Estimates for ideal, clean interfaces

P42/nmc ZrO2(101) on Fddd InOF(011) was studied in estimated r2SCAN+rVV10, where its ideal work of separation (W_sep) equals 2.06 J/m².
Within estimated r2SCAN+rVV10, osmium(10-10) on top of lead sulfide (111) (remark: this method failed a lab check: work of separation) is found to have an ideal work of separation (W_sep) of 1.04 J/m².
barium ditelluride (100) on top of lead telluride (100) was studied in estimated r2SCAN+rVV10, where its ideal work of separation (W_sep) equals 0.46 J/m².
lead(100) on top of nickel disilicide (110) was studied in estimated r2SCAN+rVV10, where its ideal work of separation (W_sep) equals 1.13 J/m².
Within estimated r2SCAN+rVV10, CaAg(010) on top of YPt2(111) is found to have an ideal work of separation (W_sep) of 2.45 J/m².
Within estimated r2SCAN+rVV10, lithium bromide (110) on top of Cu3VS4(110) is found to have an ideal work of separation (W_sep) of 0.67 J/m².
Mo5Ge3(110) on top of aluminum titanate (010) was studied in estimated r2SCAN+rVV10 (remark: this method failed a lab check: work of separation), where its ideal work of separation (W_sep) equals 1.31 J/m².
nickel arsenide (10-10) on top of dimolybdenum nitride (001) was studied in estimated r2SCAN+rVV10, where its ideal work of separation (W_sep) equals 2.21 J/m².
Within estimated r2SCAN+rVV10, Fm-3m VH2(110) on Pa-3 PdAs2(110) is found to have an ideal work of separation (W_sep) of 2.04 J/m².
sodium(100) on top of TiRu(100) was studied in estimated r2SCAN+rVV10, where its ideal work of separation (W_sep) equals 1.57 J/m².
Within estimated r2SCAN+rVV10, TaMoN(001) on top of MgPd(110) is found to have an ideal work of separation (W_sep) of 1.94 J/m².
Within estimated r2SCAN+rVV10, ditantalum silicide (211) on top of PaIr3(111) is found to have an ideal work of separation (W_sep) of 4.42 J/m².
Within estimated r2SCAN+rVV10, YbPd(111) on top of niobium diarsenide (001) is found to have an ideal work of separation (W_sep) of 3 J/m².
Within estimated r2SCAN+rVV10, calcium oxide (100) on top of scandium borate (10-14) is found to have an ideal work of separation (W_sep) of 0.69 J/m².
Pm-3m TiIr3(110) on P-4m2 InGaSb2(100) [zincblende (110)] was studied in estimated r2SCAN+rVV10 (remark: this method failed a lab check: work of separation), where its ideal work of separation (W_sep) equals 2.95 J/m².
Within estimated r2SCAN+rVV10, ditungsten boride (211) on top of tetragonal lead titanate (100) (remark: this method failed a lab check: work of separation) is found to have an ideal work of separation (W_sep) of 2.38 J/m².
aluminum(111) on top of aluminum fluoride (10-11) was studied in estimated r2SCAN+rVV10 (remark: this method failed a lab check: work of separation), where its ideal work of separation (W_sep) equals 0.58 J/m².
Within estimated r2SCAN+rVV10, cobalt aluminide (110)/yttrium orthoaluminate (100) (orthorhombic perovskite type) (remark: this method failed a lab check: a work of adhesion's change between two substrates) is found to have a separation work of 1.5 J/m².
V3S(110) on top of trichromium silicide (100) was studied in estimated r2SCAN+rVV10, where its ideal work of separation (W_sep) equals 4.1 J/m².
NdRhO3(100) on top of chromia(01-12) was studied in estimated r2SCAN+rVV10, where its ideal work of separation (W_sep) equals 1.86 J/m².
Within estimated r2SCAN+rVV10, Fm-3m Pt(110) on R-3m NaYS2(10-14) (remark: this method failed a lab check: work of separation) is found to have an ideal work of separation (W_sep) of 2.06 J/m².
Within estimated r2SCAN+rVV10, lanthanum nitride (100) on top of magnesium oxide (100) is found to have an ideal work of separation (W_sep) of 0.57 J/m².
scandium dodecaboride (100) on top of lithium chloride (100) was studied in estimated r2SCAN+rVV10 (remark: this method failed a lab check: work of separation), where its ideal work of separation (W_sep) equals 0.52 J/m².
Within estimated r2SCAN+rVV10, Ti(0001) on RuSi(110) (caesium chloride structure) (remark: this method has passed no lab check, and failed one on pairs that react) is found to have a separation work of 4.54 J/m².